Surrogate-model predictions

estimated HSE06 gives Na at a site normally held by Al as a nearest neighbour of one B atom in place of a host Al atom in wurtzite AlN (remark: shallow levels aren't counted) a transition level for +1/0 relative to the VBM of 0.63 eV.
estimated HSE06 predicts that the 1NN complex of Cu occupying one Hf site with a single Al atom replacing Hf in monoclinic HfO2 (P21/c) (remark: shallow levels aren't counted) has a transition level above valence band (-1/-2) of 1.41 eV.